# Properties predicted by machine learning for possibly hypothetical materials (not simulated directly)

a-SiO2/a-HfO2 (oxide layer: 75% Ti + 25% U) / ML-r2SCAN (remark: a learned potential made the glass; this method failed a lab check; the HfO2 is largely crystalline) / threshold shift: -0.181 V
a-SiO2/a-HfO2 (oxide layer: 75% Ce + 25% W) / ML-r2SCAN (remark: a learned potential made the glass; this method failed a lab check; the HfO2 is largely crystalline) / threshold shift: -0.487 V
a-SiO2/a-HfO2 (oxide layer: 75% Pr + 25% Li) / ML-r2SCAN (remark: a learned potential made the glass; this method failed a lab check; the HfO2 is largely crystalline) / threshold shift: -0.718 V
amorphous SiO2/HfO2 with an oxide layer of 75% Y and 25% Tc / ML-r2SCAN (remark: a learned potential made the glass; this method failed a lab check; the HfO2 is largely crystalline) / threshold shift: -0.362 V
stack with Y oxide between amorphous SiO2 and amorphous HfO2 at a coverage of 3.6×10¹⁴ cations/cm² / ML-r2SCAN (remark: a learned potential made the glass; this method failed a lab check; the HfO2 is largely crystalline) / threshold shift: -0.389 V
a-SiO2/a-HfO2 (oxide layer: 50% Ba + 50% Pa) / ML-r2SCAN (remark: a learned potential made the glass; this method failed a lab check; the HfO2 is largely crystalline) / threshold shift: -0.688 V
stack with Ra oxide between amorphous SiO2 and amorphous HfO2 at a coverage of 3.6×10¹⁴ cations/cm² / ML-r2SCAN (remark: a learned potential made the glass; this method failed a lab check; the HfO2 is largely crystalline) / threshold shift: -1.120 V
a-SiO2/a-HfO2 (oxide layer: 50% Bi + 50% La) / ML-r2SCAN (remark: a learned potential made the glass; this method failed a lab check; the HfO2 is largely crystalline) / threshold shift: -0.713 V